Neural-network predictions for materials that may not exist.

| Crystal | Functional | Interface energy E_int [J m-2] |
|---|---|---|
| Ti2Cu3 contact to Si(111), with segregated Ge | ML-r²SCAN | -0.26 |
| Co on CdS(10-10) | ML-r²SCAN | 1.83 |
| Y2C on Ga2AsSb(001) | ML-r²SCAN | -1.65 |
| YPd3 contact to Ge(110) | ML-r²SCAN | 0.15 |
| AuAl2 contact to α-Ga2O3(0001) | ML-r²SCAN | -2.81 |
| Mg5Ga2 contact to GaN(10-10) | ML-r²SCAN | 0.76 |
| V2AlC contact to Si(111), with segregated O | ML-r²SCAN | -0.72 |
| TaRu on CdSe(0001) | ML-r²SCAN | 0.47 |
| MgY contact to InP(001) | ML-r²SCAN | -2.05 |
| Gd3Si5 contact to Ge(110) | ML-r²SCAN | -0.03 |
| LaPt5 contact to Si(111) | ML-r²SCAN | -0.90 |
| Hf2Pd on 6H-SiC(0001) | ML-r²SCAN | 1.21 |
| Hf2Pd contact to Si(111), with segregated Sr | ML-r²SCAN | 0.19 |
| SrVO3 contact to CdZnTe2(001) | ML-r²SCAN | -0.05 |
| NbSi2 contact to BP(001) | ML-r²SCAN | 1.85 |
| YGa on ZnO(0001) | ML-r²SCAN | -4.80 |